{"compound": "ordered AgIn0.5Ga0.5O2", "space_group": "P-3m1", "method": "ML-HSE06", "estimated band gap [eV]": 1.74}
{"compound": "interface between CaPt and a-SiO2", "method": "ML-r2SCAN", "remark": "a learned potential made the glass", "unrelaxed work of separation [J/m²]": 1.70}